Estimates for ideal, clean interfaces

1. HfS3(001)/NaBr(110): ML-predicted r2SCAN+rVV10 work per unit area to separate the interface into two free surfaces 0.2 J m-2
2. Sc(0001)/ZnTiO3(10−14) (ilmenite type) stack: ML-predicted r2SCAN+rVV10 (remark: this method failed a lab check: a work of adhesion's change between two substrates) reversible work per unit area to separate the interface into two free surfaces 3.19 J m-2
3. Ce(001) on NaTaO3(001) (orthorhombic perovskite structure): ML-predicted r2SCAN+rVV10 (remark: this method failed a lab check: a work of adhesion's change between two substrates) reversible work per unit area to separate the interface into two free surfaces 1.73 J m-2
4. RbPrSe2(10-14)/Ca2Si(100): ML-predicted r2SCAN+rVV10 work per unit area to separate the interface into two free surfaces 0.89 J m-2